# Neural-network predictions for known or invented materials

When the Ag₃Sn–AlGaN₂ (0001) interface is calculated with ML-DFT-r2SCAN, the γ_int is 1.3 J/m².
We ran ML-DFT-r2SCAN on Fe on 6H-SiC(0001) and found that its γ_int is 4.3 J/m².
When LuSi on InGaAs2(001) is calculated with ML-DFT-r2SCAN, the γ_int is -0.3 J/m².
When Sc3Si5 on AlP(001) is calculated with ML-DFT-r2SCAN, the γ_int is 0.4 J/m².
We ran ML-DFT-r2SCAN on the CuSe₂–3C-SiC (001) interface and found that its γ_int is 0.8 J/m².
When the Hf₂Ga–BP (001) interface is calculated with ML-DFT-r2SCAN, the γ_int is 0.8 J/m².
We ran ML-DFT-r2SCAN on the Ni₃Sn₄–BP (001) interface and found that its γ_int is 1.1 J/m².
When the RuB₂–AlSb (001) interface is calculated with ML-DFT-r2SCAN, the γ_int is 1.1 J/m².
We ran ML-DFT-r2SCAN on NiAs on 6H-SiC(000-1) and found that its γ_int is 1.5 J/m².
We ran ML-DFT-r2SCAN on the MnSb–InGaP₂ (001) interface and found that its γ_int is 1.3 J/m².
We ran ML-DFT-r2SCAN on the Hf₅Si₃–BAs (110) interface and found that its γ_int is 0.8 J/m².
We ran ML-DFT-r2SCAN on the HfRu–β-Ga₂O₃ (100) interface and found that its γ_int is -1.8 J/m².
We ran ML-DFT-r2SCAN on the NbNi₃–diamond (001) interface and found that its γ_int is 3.7 J/m².
We ran ML-DFT-r2SCAN on the TaPt₃–AlN (0001̄) interface and found that its γ_int is 2.2 J/m².
When the Ru₂B₃–SiGe (110) interface is calculated with ML-DFT-r2SCAN, the γ_int is 1.0 J/m².
We ran ML-DFT-r2SCAN on VN on diamond(001) and found that its γ_int is 3.6 J/m².